Machine-learning estimates, not calculations

θ-Al2O3 (C2/m), nearest-neighbor pair of interstitial Cl and substitutional Ag on the Al sublattice / ML-HSE06 / binding energy (positive if they attract) (Ag_Al(-2) + Cl_i(-1) → Ag_Al–Cl_i(-3)) -0.23 eV
anatase TiO2, V_Ti defect next to Zn on the Ti sublattice / ML-predicted HSE06 / charge-conserving binding energy for Zn_Ti(-2) + v_Ti(0) → Zn_Ti–v_Ti(-2) 0.41 eV
fluorite CaF2, interstitial H beside P replacing a Ca atom / ML-HSE06 / Fermi-level-dependent binding energy at mid-gap 0.73 eV
4H-SiC, carbon at a silicon site next to an In_C substitution / ML-predicted HSE06 / reaction energy gain for C_Si(0) + In_C(0) → C_Si–In_C(0) 2.14 eV
hafnon, HfSiO4, substitutional Ge on the Hf site and Mg on the Hf sublattice on neighbouring sites / estimated HSE06 / binding energy for all-neutral constituents 0.43 eV
C (Fd-3m), nearest-neighbor pair of a Li interstitial and a N_C substitution / ML-estimated HSE06 / binding energy with the Fermi level at the conduction band's bottom 2.69 eV
silicon, nearest-neighbor pair of a Na_i interstitial and a Cl interstitial / ML-HSE06 / energy released by the reaction Cl_i(0) + Na_i(+1) → Cl_i–Na_i(+1) 0.31 eV
InGaZnO4 (P2/m), P-on-In substitution paired with the Cr interstitial at nearest-neighbour distance, an ordered alloy / ML-predicted HSE06 / defect-pair binding energy for P_In(+2) + Cr_i(+2) → P_In–Cr_i(+4) -0.49 eV
zircon, ZrSiO4, Al_Si-Y_Zr pair / ML-estimated HSE06 / binding energy of the complex formed via Al_Si(0) + Y_Zr(-1) → Al_Si–Y_Zr(-1) 0.09 eV
rock-salt MgO, complex of substitutional carbon on the oxygen sublattice and sodium in place of one magnesium atom / ML-predicted HSE06 / pair binding energy for a Fermi level at the conduction band's bottom -1.06 eV
bulk 2H-MoS2, 1NN complex of an empty S lattice site with a single Mg atom replacing Mo / ML-estimated HSE06 / association energy for Mg_Mo(-2) + v_S(-1) → Mg_Mo–v_S(-3) 0.35 eV
zinc-blende CdTe (F-43m), Br_Te-V_Te pair / surrogate HSE06 / binding energy when E_F lies at the conduction band's bottom 0.28 eV